# Values estimated by a neural network for real and hypothetical materials

Calculations on the cubic AuZn(110)/hexagonal aluminum nitride (10-10) contact, lattice match 4 with ML-r²SCAN+rVV10 with HSE06 band edges (remark: this method failed a lab check) yield an n-type Schottky barrier of 3.09 eV.
Calculations on melt-quenched amorphous (HfO2)0.646(SiO2)0.296(Sc2O3)0.058 with ML-DFT-r2SCAN (remark: a learned potential made the glass) yield a static dielectric constant of 13.5.
Calculations on Y8PtAl2 (space group #12) with ML-DFT-r2SCAN yield a formation energy of -0.41 eV per atom.
Calculations on V3Rh on SiGe(110) with ML-DFT-r2SCAN yield an interface energy of 0.51 J m⁻².
With ML-DFT-r2SCAN, we obtain for Sc11Ir4Al9 (space group #65) an unscreened plasma frequency of 2.70 eV.
With ML-r²SCAN+D4, we obtain for Sn2SeCl2 (space group #160) a bulk elastic modulus of 19.1 GPa.
Calculations on PtMn3S12 (space group P4/mmm) with ML-DFT-r2SCAN yield a formation energy of -0.39 eV per atom.
Calculations on the neutral point defect Va_Ta in Ta2Rh (space group #140) (Ta-rich limit) with ML-DFT-r2SCAN yield an energy of formation of 3.03 eV.
Calculations on the AlSb0.4375As0.5625/In0.375Ga0.625As0.875P0.125 interface, strained to AlP (001) with ML-HSE06 with spin–orbit coupling (remark: this method failed a lab check) yield an electron barrier from AlAs0.5625Sb0.4375 into In0.375Ga0.625As0.875P0.125 of 0.15 eV.
Calculations on Hf6MgS6 (space group #90) with ML-r²SCAN, quasi-harmonic to first order yield an average linear CTE at 300 K (r2SCAN) of 8.8 ppm/K.
Calculations on B and Y on each other's sites in Y3B (space group R-3m) (charge: 0) with ML-DFT-r2SCAN yield an energy cost of swapping two nearby atoms of 4.80 eV.
Calculations on the AlSb0.9375P0.0625/aluminum antimonide interface, strained to GaSb (001) with ML-HSE06 with spin–orbit coupling (remark: this method failed a lab check) yield an electron barrier from AlP0.0625Sb0.9375 into AlSb of 0.04 eV.
With ML-DFT-r2SCAN, we obtain for CaAu5 on AlGaAs2(110) an interface energy of 0.30 J m⁻².
With ML-DFT-r2SCAN, we obtain for melt-quenched amorphous Ge53Sb17Se30 (remark: a learned potential made the glass) a static dielectric constant of 25.0.
With ML-DFT-r2SCAN, we obtain for the (0001) surface plane of Rb3V5O14 (space group #147) a VBM depth below vacuum of 6.03 eV.
Calculations on a film of orthorhombic BaCu2Se2(001) on tetragonal lanthanum oxyfluoride (001) with ML-r²SCAN+rVV10 (remark: this method failed a lab check) yield an interfacial work of separation of 0.89 J m⁻².